Task: estimate the ML-DFT (r2SCAN) result for orthorhombic Li2ReAu10 (Cmcm, #63).
Answer: fraction of incident sunlight absorbed by an opaque specimen 31.8 %

Task: estimate the ML-DFT (r2SCAN) result for CuPt4B (C2/c).
Answer: fraction of incident sunlight absorbed by an opaque specimen 33.7 %

Q: What does ML-DFT (r2SCAN) give for monoclinic BaCo2Zn5 (C2/m, #12)?
A: The fraction of incident sunlight absorbed by an opaque specimen is 40.0 %.

Q: What does ML-DFT (r2SCAN) give for orthorhombic La2Ni3Cu (Fmmm, #69)?
A: The fraction of incident sunlight absorbed by an opaque specimen is 40.6 %.

Q: What does ML-DFT (r2SCAN) give for tetragonal W2VSi2 (P4/mbm, #127)?
A: The fraction of incident sunlight absorbed by an opaque specimen is 42.6 %.

Q: What does ML-DFT (r2SCAN) give for Zr3RhCu2 (P4/mmm)?
A: The fraction of incident sunlight absorbed by an opaque specimen is 37.8 %.

Task: estimate the ML-DFT (r2SCAN) result for Al5CRh4 (I4/m).
Answer: fraction of incident sunlight absorbed by an opaque specimen 46.7 %

Q: What does ML-DFT (r2SCAN) give for cubic Y4NiMg12 (Im-3m, #229)?
A: The fraction of incident sunlight absorbed by an opaque specimen is 31.7 %.